Estimates from a network trained on simulations for possibly hypothetical materials

We ran ML-HSE06 on a Nb-for-Ti substitution in Hf₂S₆Ti (space group #12) (remark: further charges may be stable) and found that its ε(0/1+) − E_v is 0.9 eV.

We ran ML-DD-RSH-CAM on Ti on the Sr site in strontium titanium oxide (space group #99) (remark: further charges may be stable) and found that its ε(0/1+) − E_v is 4.0 eV.

When a La-for-Sr substitution in GeOSr₃ (space group #62) is calculated with ML-r2SCAN+rVV10 with HSE06 band edges (remark: further charges may be stable), the ε(0/1+) − E_v is 0.7 eV.

When the Se self-interstitial in Se₄SnZn₂ (space group #62) is calculated with ML-r2SCAN with HSE06 band edges (remark: further charges may be stable), the ε(0/1+) − E_v is 0.5 eV.

When a Cl-for-O substitution in AsCa₂NO₃ (space group #62) is calculated with ML-r2SCAN with HSE06 band edges (remark: further charges may be stable), the ε(0/1+) − E_v is 2.7 eV.

We ran ML-HSE06 on a N-for-O substitution in LaO₆SbSi (space group #163) (remark: further charges may be stable) and found that its ε(0/1+) − E_v is 1.4 eV.

When a Ti-for-Li substitution in alpha-spodumene (AlLiO₆Si₂) is calculated with ML-DD-RSH-CAM (remark: further charges may be stable), the ε(0/1+) − E_v is 6.9 eV.

We ran ML-HSE06 on Sr on Ag's site in AgSnO(AsO4) (space group C2/c) (remark: further charges may be stable) and found that its ε(0/1+) − E_v is 2.3 eV.